# Learned estimates of DFT results for known or invented materials (not first-principles results)

Compound; Symmetry; Case; Method; Remark; Result
ZnTl2SnTe4; I-42m; -; ML-r2SCAN+rVV10; -; hole eff. mass 0.45 mₑ
Sr2Sb2O7; Cmc21; Sb and Sr on each other's sites, charge: 0; ML-r²SCAN; -; formation energy of a close antisite pair 4.06 eV
Ca2SiO4; P21/c; Bi on Ca's site; ML-DD-RSH-CAM; further charges may be stable; (0/-) charge transition level above the VBM 6.33 eV
Y3CuSiS7; P63; (10-10) surface; ML-RPBE; -; O adsorption energy (RPBE) 0.78 eV
B2O2S; P21/m; B migration by the vacancy mechanism, charge: 2, path: the easiest; ML-r2SCAN on a learned potential's paths; -; migration barrier 1.44 eV
In0.5625Al0.375Ga0.0625As/In0.5625Al0.4375As0.9375P0.0625 on InP(001); -; -; ML-HSE06 + spin-orbit coupling; this method failed a lab check; valence band lineup (first layer measured from the second layer) 0.06 eV
(100) GaP surface; F-43m; -; ML-r²SCAN; -; E_ads(H) from r2SCAN 0.07 eV
a-Al2O3-GeO2-Y2O3-WO3 (molar ratio 44.6:35.4:9.2:10.8); -; -; ML-r²SCAN; a learned potential made the glass; static dielectric constant 9.8
Cr3Ga/cadmium selenide (0001) metal-semiconductor junction; -; -; ML-r²SCAN; -; interface energy E_int 1.29 J/m^2
BaLa7In4Ga; P3m1; -; ML-r²SCAN; -; shear elastic modulus 18.6 GPa
YHg7Zn8PSe8S7; Cm; -; ML-HSE06; -; estimated energy gap 1.24 eV
AlV9Ni3Ge3; Pm-3n; Ge–V antisite pair, charge: 0; ML-r²SCAN; -; formation energy of a close antisite pair 1.03 eV
Fe3As; Pm-3n; Fe–As antisite pair, charge: 0; ML-r²SCAN; -; formation energy of a close antisite pair 2.09 eV
NaU2AgO7; C2/m; -; ML-r2SCAN+rVV10; -; bulk modulus K 78 GPa
CaZr2VN4; P2/c; -; ML-r²SCAN; -; estimated energy gap 0.00 eV
a-La2O3-Nb2O5-HfO2 (molar ratio 59.8:27.1:13.1); -; -; ML-r2SCAN+rVV10; a learned potential made the glass; formation energy per atom -3.52 eV atom⁻¹
AcAgO2; P63/mmc; -; ML-HSE06; -; estimated energy gap 3.78 eV
BeSiAs2; I-42d; Al on Be's site; ML-HSE06; further charges may be stable; (+/0) charge transition level above the VBM 1.61 eV
(001) ordered CaAl1.5In0.5 surface; Cm; -; ML-r²SCAN; -; surface energy per unit area 0.79 J/m^2
MgAu2AsTe4; I-42m; -; ML-r2SCAN+rVV10; -; bulk modulus K 48.9 GPa
R-3m RbHoSe2(0001) on I-42d CuGaSe2(110); -; -; ML-r2SCAN+rVV10; this method failed a lab check; work of separation (WoS) 0.25 J/m^2
two-layer MgCu3Br2(OH)6 slab; -; -; ML-r2SCAN+rVV10; this method failed a lab check; reversible work of separation per unit interface area 0.684 J/m^2
BaRa3Ag4O10; P2_1/m; -; ML-r2SCAN+U+rVV10; -; shear elastic modulus 28.4 GPa
Zn2SnSeS2; Pmm2; neutral vacancy on the sulfur sublattice, S-rich limit; ML-r2SCAN+rVV10; -; defect formation energy 3.04 eV